compound; symmetry; case; theory; total energy change on exchanging the positions of two nearby atoms [eV]
Ba11Zn6Sn3; I4/mcm; barium–zinc anti-site defect pair, charge: 0; ML-r²SCAN; 1.65
triiron carbide (Fe3C); Pnma; carbon–iron anti-site defect pair, charge: 0; ML-r²SCAN; 4.29
Y3AlSb4; R3m; antimony–aluminum anti-site defect pair, charge: 0; ML-r2SCAN+rVV10; 1.91
Cu3Ge4; Pnma; copper–germanium anti-site defect pair, charge: 0; ML-r²SCAN; 0.71
CdY2S4; Pnma; cadmium–yttrium anti-site defect pair, charge: 0; ML-r²SCAN; 1.27
Li7LaH24Pt8; Pm-3m; H and Pt on each other's sites, charge: 0; ML-r²SCAN; 0.63
rhombohedral sodium metaniobate; R3c; sodium–niobium anti-site defect pair, charge: 0; ML-r²SCAN; 2.78
Ba4Pd3Au; Pmm2; Ba and Au on each other's sites, charge: 0; ML-r²SCAN; 2.57
Al2TeSe2; R3; Al and Te on each other's sites, charge: 0; ML-r2SCAN+rVV10; 4.96
MgIn2SiAs4; I-42m; indium–magnesium anti-site defect pair, charge: 0; ML-r²SCAN; 0.21
Th8Co3RhSe4; Pma2; Co and Rh on each other's sites, charge: 0; ML-r2SCAN+rVV10; -0.11
CdZnSi2As4; I-4; Cd and Zn on each other's sites, charge: 0; ML-r²SCAN; -0.02
Au2RuO5; Amm2; gold–ruthenium anti-site defect pair, charge: 0; ML-r²SCAN; 1.81
niobium(V) oxynitride (NbON); P21/c; nitrogen–oxygen anti-site defect pair, charge: 0; ML-r²SCAN; 0.65
Sr4In2Te2S5; P4/mbm; strontium–indium anti-site defect pair, charge: 0; ML-r2SCAN+rVV10; 2.90
ordered MoSe1.5S0.5; P-6m2; sulfur–selenium anti-site defect pair, charge: 0; ML-r2SCAN+rVV10; -0.15